1. β-AlIn0.5Ga0.5O3/β-Al0.75Ga1.25O3 (substrate: β-AlGaO3(−201)): an ML model of a dielectric-dependent hybrid with spin–orbit coupling (remark: this method failed a lab check) VBM of β-AlIn0.5Ga0.5O3 relative to β-Al0.75Ga1.25O3 0.45 eV
2. 6H-SiC (0001) contacted by ZrCr2: ML-r2SCAN with HSE06 band edges (remark: this method failed a lab check) Schottky barrier height for electrons 0.87 eV
3. amorphous Ca0.6Ti0.4O1.4 on GaN: ML-r2SCAN with hybrid band edges (remark: a learned potential made the glass; this method failed a lab check) conduction band discontinuity (Ca0.6Ti0.4O1.4 relative to GaN) 1.55 eV
4. orthorhombic Ta8O (Fmmm), (101) face: ML-r2SCAN specific surface energy 2.60 J m-2
5. Ca3Ru in contact with ZrO2: ML-r2SCAN (remark: a learned potential made the glass) unrelaxed work of adhesion 3.11 J m-2
6. AlN (000-1) contacted by Zr3Si2: ML-r2SCAN with HSE06 band edges (remark: this method failed a lab check) Schottky barrier height for electrons 2.37 eV
7. monoclinic C6H13O3PSe (Cc): ML-HSE06 predicted bandgap 5.44 eV
8. tetragonal Ti4PdAl5 (P4/mmm): ML-r2SCAN bare plasma frequency ω_pl 3.78 eV
9. orthorhombic Zn2MnO4 (Imma): ML-r2SCAN+U effective mass of a hole (m*_h) 1.89 m0
10. Cu3Au in contact with HfO2: ML-r2SCAN (remark: a learned potential made the glass) unrelaxed work of adhesion 1.08 J m-2
11. tetragonal magnesium antimonate (P42/mnm): ML-HSE06 effective mass of a hole (m*_h) 1.65 m0
12. trigonal KSr2CrO4(SO4)(OH) (P3121): ML-PBEsol ΔE_f -2.16 eV/atom